1. interface of SrGe0.75Hf0.25O3 with CaZrO3 on SrHf0.25Ge0.75O3(001): an ML model of a dielectric-dependent hybrid + spin-orbit coupling (remark: this method failed a lab check) conduction-band offset (CaZrO3 minus SrHf0.25Ge0.75O3) 1.32 eV
2. KNbO3/K0.5Na0.5Ta0.5Sb0.5O3 on KTaO3(001): an ML model of a dielectric-dependent hybrid + spin-orbit coupling (remark: this method failed a lab check) conduction-band offset (K0.5Na0.5Ta0.5Sb0.5O3 minus KNbO3) 1.58 eV
3. PbSn0.75Ti0.25O3/SrSn0.5Ti0.5O3 on BiScO3(001): an ML model of a dielectric-dependent hybrid + spin-orbit coupling (remark: this method failed a lab check) conduction-band offset (SrSn0.5Ti0.5O3 minus PbSn0.75Ti0.25O3) 0.80 eV
4. β-Al1.25In0.25Ga0.5O3/β-Al1.5Ga0.5O3 on β-Ga2O3(−201): an ML model of a dielectric-dependent hybrid + spin-orbit coupling (remark: this method failed a lab check) conduction-band offset (β-Al1.5Ga0.5O3 minus β-Al1.25In0.25Ga0.5O3) 0.41 eV
5. interface of β-AlGaO3 with β-AlGa0.75In0.25O3 on β-Al0.5Ga1.5O3(001): an ML model of a dielectric-dependent hybrid + spin-orbit coupling (remark: this method failed a lab check) conduction-band offset (β-AlIn0.25Ga0.75O3 minus β-AlGaO3) -0.41 eV
6. interface of Sr0.5Ba0.5TiO3 with Pb0.5Ca0.5SnO3 on CaHfO3(001): an ML model of a dielectric-dependent hybrid + spin-orbit coupling (remark: this method failed a lab check) conduction-band offset (Ca0.5Pb0.5SnO3 minus Ba0.5Sr0.5TiO3) 0.53 eV
7. interface of PbSn0.75Hf0.25O3 with BaGe0.5Sn0.5O3 on BaTiO3(001): an ML model of a dielectric-dependent hybrid + spin-orbit coupling (remark: this method failed a lab check) conduction-band offset (BaSn0.5Ge0.5O3 minus PbHf0.25Sn0.75O3) -2.23 eV
8. Sr0.5Pb0.5Zr0.75Ti0.25O3/KNbO3 on KTaO3(001): an ML model of a dielectric-dependent hybrid + spin-orbit coupling (remark: this method failed a lab check) conduction-band offset (KNbO3 minus Sr0.5Pb0.5Zr0.75Ti0.25O3) -1.51 eV
9. interface of SrSnO3 with Pb0.5Ba0.5HfO3 on LaAl0.25Sc0.75O3(001): an ML model of a dielectric-dependent hybrid + spin-orbit coupling (remark: this method failed a lab check) conduction-band offset (Ba0.5Pb0.5HfO3 minus SrSnO3) 0.70 eV
10. interface of Bi0.5Y0.5ScO3 with NaSbO3 on LaGaO3(001): an ML model of a dielectric-dependent hybrid + spin-orbit coupling (remark: this method failed a lab check) conduction-band offset (NaSbO3 minus Y0.5Bi0.5ScO3) -2.51 eV
11. interface of KNbO3 with SrTi0.75Zr0.25O3 on YLuO3(001): an ML model of a dielectric-dependent hybrid + spin-orbit coupling (remark: this method failed a lab check) conduction-band offset (SrZr0.25Ti0.75O3 minus KNbO3) 0.69 eV
12. interface of PbGeO3 with LaLu0.25Al0.75O3 on CaTiO3(001): an ML model of a dielectric-dependent hybrid + spin-orbit coupling (remark: this method failed a lab check) conduction-band offset (LaAl0.75Lu0.25O3 minus PbGeO3) 3.95 eV